Predictions of a model fitted to DFT for known or invented materials.

We ran ML-r2SCAN+rVV10 shifted to the HSE06 gap on monoclinic Na2Sc2HfSe6 (sodium scandium hafnium selenide) (C2/m) and found that its estimated offset of the absorption onset above the band gap is 0.846 eV.
When monoclinic Pt2GeO6 (C2/m) is calculated with ML-r2SCAN+rVV10 shifted to the HSE06 gap, the estimated offset of the absorption onset above the band gap is 0.384 eV.
We ran ML-r2SCAN+rVV10 shifted to the HSE06 gap on monoclinic NpHO2 (Cm) and found that its estimated offset of the absorption onset above the band gap is 0.084 eV.
When Rb2Na2PuNpBr8O4 (C2/m) is calculated with ML-r2SCAN+rVV10 shifted to the HSE06 gap, the estimated offset of the absorption onset above the band gap is 0.128 eV.
We ran ML-r2SCAN+rVV10 shifted to the HSE06 gap on triclinic C11H9F2Ag3O (P-1) and found that its estimated offset of the absorption onset above the band gap is 0.180 eV.
When Cu2HfTeSe2 (C2/m) is calculated with ML-r2SCAN shifted to the HSE06 gap, the estimated offset of the absorption onset above the band gap is 0.321 eV.
We ran ML-r2SCAN+rVV10 shifted to the HSE06 gap on rhombohedral SnIn6(SO4)4(OH)12 (R-3m) and found that its estimated offset of the absorption onset above the band gap is 0.745 eV.
We ran ML-r2SCAN shifted to the HSE06 gap on orthorhombic SrZnPdO4 (strontium zinc palladium oxide) (Imma) and found that its estimated offset of the absorption onset above the band gap is 0.740 eV.